Estimates from a network trained on simulations for real and hypothetical materials (not simulated directly)

Fm-3m SnTe(111)/R3m GeTe(11-20) was studied in ML-r2SCAN+rVV10 with HSE06 band edges, where its valence band offset (SnTe relative to GeTe) equals 0.43 eV. Ia-3 Ho2O3(100)/P-31m BaSb2O6(10-11) was studied in ML-r2SCAN+rVV10 with HSE06 band edges (remark: 4f levels left out), where its valence band offset (Ho2O3 relative to BaSb2O6) equals 1.23 eV. Within ML-r2SCAN+rVV10 with HSE06 band edges, R-3m RbSmS2(10-14)/Cmc21 Bi2SiO5(100) (remark: 4f levels left out) is found to have a valence band offset (RbSmS2 relative to Bi2SiO5) of 1.39 eV. F-43m CdS(111)A/P63mc CuI(11-20) was studied in ML-r2SCAN+rVV10 with HSE06 band edges, where its valence band offset (CdS relative to CuI) equals -1.22 eV. Pnma NdRhO3(011)/R-3m RbDyS2(0001) was studied in ML-r2SCAN+rVV10 with HSE06 band edges (remark: 4f levels left out), where its valence band offset (NdRhO3 relative to RbDyS2) equals -0.01 eV. I4/mcm KN3(001)/R3m InSe(0001) was studied in ML-r2SCAN+rVV10 with HSE06 band edges, where its valence band offset (KN3 relative to InSe) equals -0.89 eV. Fm-3m SrF2(110)/F-43m CdSe(100) was studied in ML-r2SCAN+rVV10 with HSE06 band edges, where its valence band offset (SrF2 relative to CdSe) equals -4.16 eV. Within ML-r2SCAN+rVV10 with HSE06 band edges, F-43m GaAs(110)/Imma Zn2SnO4(101) [spinel (111)] is found to have a valence band offset (GaAs relative to Zn2SnO4) of 2.06 eV. Within ML-r2SCAN+rVV10 with HSE06 band edges, P-31m BaSb2O6(10-12)/F-43m GaAs(100) is found to have a valence band offset (BaSb2O6 relative to GaAs) of -3.89 eV. P-3m1 Ba5Ta4O15(0001) on P213 OsSi(100) was studied in ML-r2SCAN+rVV10 with HSE06 band edges, where its valence band offset (Ba5Ta4O15 relative to OsSi) equals -3.63 eV. Pnma NdRhO3(001)/P4/nmm LaSF(001), lattice match 2 was studied in ML-r2SCAN+rVV10 with HSE06 band edges (remark: 4f levels left out), where its valence band offset (NdRhO3 relative to LaSF) equals 0.55 eV. Within ML-r2SCAN+rVV10 with HSE06 band edges, P-3m1 SrZn2P2(0001)/F-43m AlP(110) is found to have a valence band offset (SrZn2P2 relative to AlP) of 0.75 eV. R-3m Ca2AsI(10-14)/I-42d CuInSe2(110) was studied in ML-r2SCAN+rVV10 with HSE06 band edges, where its valence band offset (Ca2AsI relative to CuInSe2) equals 0.00 eV. Within ML-r2SCAN+rVV10 with HSE06 band edges, F-43m GaSb(111)A/Pnma BaCu2Se2(001) is found to have a valence band offset (GaSb relative to BaCu2Se2) of 0.59 eV. Fm-3m BaF2(110)/I4/mmm Ca3Ti2Te7(001) was studied in ML-r2SCAN+rVV10 with HSE06 band edges, where its valence band offset (BaF2 relative to Ca3Ti2Te7) equals -5.39 eV. Within ML-r2SCAN+rVV10 with HSE06 band edges, I4/mmm K2MgH4(001)/I4/mmm SnF4(001) is found to have a valence band offset (K2MgH4 relative to SnF4) of 4.99 eV.